Neural-network predictions for possibly hypothetical materials (not simulated directly).

Calculations on a CsVB2O6(010) slab (space group Pmn21, orthorhombic) with ML-r2SCAN yield an estimated gap at face of 2.90 eV.
Calculations on a BiPO4(010) slab (space group C222, orthorhombic) with ML-r2SCAN yield an estimated gap at face of 4.02 eV.